ML-r2SCAN+rVV10 predicts that RhSbS3 in Pnma, #62 has a F_vib(600 K) of -119 meV atom⁻¹.
ML-r2SCAN+rVV10 predicts that the TaN-terminated ε-TaN-structured TaN(0001)/RuAl(110) interface has a separation between the metal and substrate slabs of 1.91 Å.
ML-r2SCAN+U gives Ra3LaMn2O8 in Amm2 a maximum local spin magnetic moment μ_spin within a sphere of 3.26 μB.
ML-r²SCAN predicts that TiPtZn2 intermetallic in P2_1/m, #11 has a luminous transmittance T_lum for a 10 nm thin film of 24.4 %.
ML-r2SCAN+U predicts that Tl3CuF6 (thallium copper fluoride) in P2_1/c, #14 has an energy gain of the FM state over the most stable alternative spin configuration of -3 meV per magnetic atom.
ML-r²SCAN predicts that Yb3Mg3Ti4AlGa2 in Cmmm, #65 has a C44 of 51.1 GPa.
ML-r²SCAN predicts that Fe2ZnCo9 in R3m has a ρ of 8.78 g/cm3.
ML-GW (G0W0 from r2SCAN) predicts that BeIn4P4S in P-1, #2 has a predicted minimum direct band gap of 1.89 eV.
ML-r²SCAN gives Th2ZnSi (thorium zinc silicide) in P2_1/m, #11 a shear wave velocity of 2.15 km/s.
ML-r²SCAN gives La3Pt2 in P-3m1 an interband imaginary permittivity ε″ at 1 eV of 32.4.
ML-r²SCAN predicts that BaPbTh2O6 (barium lead thorium oxide) in Cmcm, #63 has a highest infrared-active longitudinal optical mode frequency of 638 cm-1.
ML-r²SCAN gives VMnIn2 intermetallic in P4/mmm, #123 a maximum local spin magnetic moment μ_spin within a sphere of 3.80 μB.